Output of a DFT surrogate for materials that may not exist

Q: What does ML-r²SCAN give for intermetallic Mn2Ga4RuRh in Cm?
A: The intraband plasma frequency is 3.34 eV.